compound  symmetry  functional  remark  result
Fm-3m TiN(100) on P42/mcm AgTaF6(001)  -  ML-r2SCAN+rVV10  this method failed a lab check  work of separation per unit area 1.08 J/m^2
Ho2Si2O7/GaN gate stack  -  ML-r2SCAN with hybrid band edges  a learned potential made the glass; this method failed a lab check; 4f levels left out  conduction band offset (Ho2Si2O7 relative to GaN) 2.79 eV
TaNi12Si3  Fmm2  ML-r²SCAN  -  bulk modulus B0 235 GPa
NaBaBiWO6  P21/m, No. 11  ML-r²SCAN  -  formation energy from the elements -2.28 eV/atom